Values estimated by a neural network (not calculations):

When Sr2Ir2In [P4/mbm] is calculated with ML-r2SCAN, the reflectance at 650 nm is 51 %.
We ran ML-r2SCAN on Al1 La3 Rh3 [I4/mmm] and found that its reflectance at 650 nm is 53 %.
We ran ML-r2SCAN on Al1 Ge3 La2 Mg4 [Pmmm] and found that its reflectance at 650 nm is 53 %.
When Ga3 Ge10 S3 Te18 [I-4] is calculated with ML-r²SCAN+rVV10, the reflectance at 650 nm is 37 %.
When CaCo6Ge6 [Immm] is calculated with ML-r2SCAN, the reflectance at 650 nm is 48 %.
When Y6AlGe2S3 [P-3m1] is calculated with ML-r²SCAN+rVV10, the reflectance at 650 nm is 42 %.
We ran ML-r2SCAN on Al1 Hf2 Mn8 Nb6 Pd3 [Pmmn] and found that its reflectance at 650 nm is 60 %.
When N2 W1 Zr3 [Cmcm] is calculated with ML-r2SCAN, the reflectance at 650 nm is 49 %.
We ran ML-r²SCAN+rVV10 on In5 Se8 Y3 [R-3m] and found that its reflectance at 650 nm is 29 %.
We ran ML-r2SCAN on La2U2Se9 [Pmma] and found that its reflectance at 650 nm is 36 %.
When Pt3 Sc1 Ti2 [P2/m] is calculated with ML-r2SCAN, the reflectance at 650 nm is 58 %.
We ran ML-r2SCAN on Ca12 N1 Ni4 P3 [Cmcm] and found that its reflectance at 650 nm is 36 %.
We ran ML-r2SCAN on Al3 Pd5 [Cmmm] and found that its reflectance at 650 nm is 63 %.
When As1 C1 Hf1 Ta1 [P-3m1] is calculated with ML-r2SCAN, the reflectance at 650 nm is 54 %.
We ran ML-r2SCAN on Al2Zr5Ru [Pbam] and found that its reflectance at 650 nm is 56 %.
When Cr1 Rh6 Y5 [P21/c] is calculated with ML-r2SCAN, the reflectance at 650 nm is 58 %.
When Hf3TaNi2 [Fmm2] is calculated with ML-r2SCAN, the reflectance at 650 nm is 64 %.
We ran ML-r2SCAN on B1 Mo2 Zn1 [P63/mmc] and found that its reflectance at 650 nm is 50 %.
We ran ML-r2SCAN on In1 Sn6 Y3 [Cmce] and found that its reflectance at 650 nm is 63 %.
When Ni2ZnAs2 [C2/m] is calculated with ML-r2SCAN, the reflectance at 650 nm is 56 %.
When Ca2 Pd1 Rh3 Sb4 [P-4m2] is calculated with ML-r2SCAN, the reflectance at 650 nm is 57 %.
When Au4 La4 Ni3 Sn1 [R-3m] is calculated with ML-r2SCAN, the reflectance at 650 nm is 56 %.
When Sc5CuGa4 [P4/mmm] is calculated with ML-r2SCAN, the reflectance at 650 nm is 57 %.
We ran ML-r2SCAN on Hf5 N6 [P-1] and found that its reflectance at 650 nm is 28 %.
We ran ML-r2SCAN on Ca3 La1 Mg1 [I41/acd] and found that its reflectance at 650 nm is 68 %.
We ran ML-r2SCAN on La1 Pt1 Rh2 Y10 [I4/mmm] and found that its reflectance at 650 nm is 55 %.
When Y6Rh5Au [Cmmm] is calculated with ML-r2SCAN, the reflectance at 650 nm is 56 %.
We ran ML-r2SCAN on Co4 Li4 Mg5 P2 Sb1 [P21/c] and found that its reflectance at 650 nm is 48 %.
We ran ML-r2SCAN on HfRh4Zn2Ga [P4/mmm] and found that its reflectance at 650 nm is 50 %.
We ran ML-r2SCAN on Ag2 Ga1 Ge1 [Pmm2] and found that its reflectance at 650 nm is 76 %.
When La6Mg23Ru [Fm-3m] is calculated with ML-r2SCAN, the reflectance at 650 nm is 71 %.
We ran ML-r2SCAN on Al16 Mg6 Pd7 [Fm-3m] and found that its reflectance at 650 nm is 61 %.